Ba$_3$As$_2$O$_8$(01-12) on triclinic HfZrO$_4$(001) [baddeleyite (001)]
functional: ML-r2SCAN+rVV10
interface dipole: -1.80 eV

LaVO$_4$(001) on Bi$_2$OS$_2$(001)
functional: ML-r2SCAN+rVV10
interface dipole: 0.08 eV

Pd$_3$Sn(100) on Sb$_2$Te$_3$(0001)
functional: ML-r2SCAN+rVV10
interface dipole: 0.49 eV

Pa-3 PtP2(110) on P4/nmm AgLaOS(001), fit 2
functional: ML-r2SCAN+rVV10
interface dipole: 0.78 eV

SiO$_2$(100) (P4$_1$2$_1$2) on ZrSiO$_4$(100)
functional: ML-r2SCAN+rVV10
interface dipole: 1.59 eV

V$_2$MoO$_8$(010) on Ga$_2$AsP(100) [zincblende (110)]
functional: ML-r2SCAN+rVV10
interface dipole: 1.51 eV

monoclinic MoO$_2$(100) on WS$_2$(0001)
functional: ML-r2SCAN+rVV10
interface dipole: -0.02 eV

K(110) on TiO$_2$(100) (P4$_2$/mnm)
functional: ML-r2SCAN+rVV10
interface dipole: -2.99 eV

P4/mmm NbIr(110) on Fm-3m MgO(100)
functional: ML-r2SCAN+rVV10
interface dipole: 2.18 eV

I-4 Ni3P(110) on P-4m2 AlInP2(100) [zincblende (110)]
functional: ML-r2SCAN+rVV10
interface dipole: 0.07 eV

P4mm BaTiO3(100) on P42/mnm SnO2(100)
functional: ML-r2SCAN+rVV10
interface dipole: -1.03 eV

Cm ScAl3N4(010) [wurtzite (11-20)] on P-1 HfZrO4(001) [baddeleyite (001)]
functional: ML-r2SCAN+rVV10
interface dipole: -1.11 eV

Ba$_3$SnO(110) on SnO(001)
functional: ML-r2SCAN+rVV10
interface dipole: -2.21 eV

tetragonal GeO$_2$(100) on HfSiO$_4$(110)
functional: ML-r2SCAN+rVV10
interface dipole: 0.35 eV

AlAs(110) on Bi$_2$Te$_3$(0001)
functional: ML-r2SCAN+rVV10
interface dipole: 0.33 eV

HfSe$_3$(001) on RbHoSe$_2$(10-14)
functional: ML-r2SCAN+rVV10
interface dipole: 0.29 eV